Surrogate-model predictions

Compound	System	Method	Migration barrier [eV]
fluorite-type calcium difluoride	Pt interstitial migration, q=+2	surrogate HSE06	2.09
ordered zinc-blende Si0.5Ge0.5	Y interstitial migration, q=+3	estimated r2SCAN	1.56